Estimates, from a fitted model

# ML-estimated enthalpy of formation [eV per atom]; ML-estimated average atomic volume [Å³]; ML-estimated shear modulus [gigapascals]
I1 Mg2, -0.62, 28.1, 12.6
CrC4, 0.16, 8.32, 149
Al1 P3 Y2, -1.40, 21.8, 45.9
Mo1 O5 S1 [P2₁/m], -1.60, 14.26, 17.8
Cu1 Li4 O10 Re2, -1.90, 10.78, 36.0
Al₀.₆In₀.₄As, -0.47, 24.6, 36.0
Ag3 Al1 S2, -0.49, 19.48, 17.7
La1 Si3, -0.51, 19.57, 48.6